{"formula": "Fm-3m LiCl(100) on P63/mmc WSe2(0001)", "xc": "ML-r²SCAN+rVV10 with HSE06 band edges", "valence offset (film less substrate) [eV]": -2.8}
{"formula": "AlSb (110) deposited on BeTe (100)", "xc": "ML-r²SCAN+rVV10 with HSE06 band edges", "valence offset (film less substrate) [eV]": 0.3}
{"formula": "AgBr (100) deposited on SrN6 (001)", "xc": "ML-r²SCAN+rVV10 with HSE06 band edges", "valence offset (film less substrate) [eV]": 1.6}
{"formula": "V2O5 (001) deposited on monoclinic HfZrO4 (001) [ferroelectric hafnia (100)]", "xc": "ML-r²SCAN+rVV10 with HSE06 band edges", "valence offset (film less substrate) [eV]": -1.4}
{"formula": "Rb2ZnCl4 (001) deposited on GaP (110)", "xc": "ML-r²SCAN+rVV10 with HSE06 band edges", "valence offset (film less substrate) [eV]": -3.0}
{"formula": "Hg3S2Cl2 (100) deposited on CaBr2 (110)", "xc": "ML-r²SCAN+rVV10 with HSE06 band edges", "valence offset (film less substrate) [eV]": 0.1}
{"formula": "F-43m AlAs(110) on R-3m Bi2Te3(0001)", "xc": "ML-r²SCAN+rVV10 with HSE06 band edges", "valence offset (film less substrate) [eV]": 0.0}
{"formula": "PtF4 (010) deposited on hexagonal CuAlO2 (11-20)", "xc": "ML-r²SCAN+rVV10 with HSE06 band edges", "valence offset (film less substrate) [eV]": -1.1}